ML-r2SCAN meta-GGA gives a pair of Ni_P and P_Ni antisite defects in orthorhombic ErSc<sub>2</sub>Ni<sub>6</sub>P<sub>6</sub> (Pma2) (charge: 0) an antisite pair formation energy (nearby sites) of 2.4 eV.
ML-r2SCAN+rVV10 with HSE06 band edges gives F incorporated on the Se sublattice (F<sub>Se</sub>) in monoclinic Ag<sub>2</sub>CdSnSeS<sub>3</sub> (Cm) (at the chemical potential limit most favorable to the defect) (remark: further charges may be stable) an E<sub>form</sub> (E<sub>F</sub> at midgap) of 1.1 eV.
ML-HSE06+SOC gives GaSb<sub>0.9375</sub>As<sub>0.0625</sub>/In<sub>0.3125</sub>Al<sub>0.6875</sub>As<sub>0.625</sub>Sb<sub>0.375</sub> grown on Si(110) (remark: this method failed a lab check) a conduction-band offset (In<sub>0.3125</sub>Al<sub>0.6875</sub>As<sub>0.625</sub>Sb<sub>0.375</sub> minus GaAs<sub>0.0625</sub>Sb<sub>0.9375</sub>) of 0.0 eV.
ML-r2SCAN+rVV10 gives tetragonal Ca<sub>2</sub>HfSe<sub>4</sub> (I4/mmm) a bulk modulus K of 61 GPa.
ML-r2SCAN+rVV10 gives glassy SiTeS (atomic ratio Si:Te:S = 22:63:15) (remark: a learned potential made the glass) a Young's modulus of 16 GPa.
ML-r2SCAN meta-GGA gives glassy La–Al–Si–Ti–O (12.8 at.% La, 12.4 at.% Al, 6.4 at.% Si, 6 at.% Ti and 62.5 at.% O) (remark: a learned potential made the glass) a predicted E<sub>g</sub> (with band tails) of 3.7 eV.
ML-r2SCAN meta-GGA gives monoclinic Hf<sub>4</sub>Fe<sub>2</sub>AgSe<sub>6</sub> (C2) a predicted band gap E<sub>g</sub> of 0.0 eV.
ML-r2SCAN meta-GGA predicts that glassy ZrAsSbSe (atomic ratio Zr:As:Sb:Se = 5:27:38:30) (remark: a learned potential made the glass) has an ε(0) of 29.
ML-HSE06 hybrid DFT predicts that Ag vacancy in AgCdAlTe3 (I-42d) (remark: further charges may be stable) has a trap level E<sub>t</sub> − E<sub>v</sub> (-1/0) of 0.1 eV.
ML-DD-RSH-CAM gives K incorporated on the Ba sublattice (K<sub>Ba</sub>) in orthorhombic Ba<sub>2</sub>InGaO<sub>5</sub> (Imma) (remark: further charges may be stable) a trap level E<sub>t</sub> − E<sub>v</sub> (0/+1) of 0.4 eV.
ML-r2SCAN meta-GGA predicts that the (010) surface of BaCdO2 (Cmcm) (from the bulk band edges) has an E<sub>vac</sub> − E<sub>VBM</sub> of 5.0 eV.
ML-DFT (PBEsol) gives trigonal Ti<sub>2</sub>PbO<sub>6</sub> (P-31m) a modulus of rigidity of 82 GPa.